Estimates, from a fitted model

# ML-estimated Debye temperature [K]; ML-estimated bulk modulus [GPa]
K3Pb4O10, 255, 64
ZrSi3, 592, 126
GaNa4Se8, 189, 22.1
In4Nb7, 293, 143
TaRh2, 315, 263
BaPb5, 121, 34.3
TiCrAs, 434, 143
SrYCoO4, 449, 138